A fitted model's guesses for possibly hypothetical materials

Compound; Space group; Method; Result
tetragonal Al2InLaSi; #129; ML-r²SCAN; elastic stiffness C13 55 GPa
orthorhombic Ag2As5La5Sm2; #71; ML-r2SCAN+rVV10; CIELAB lightness L* 67.1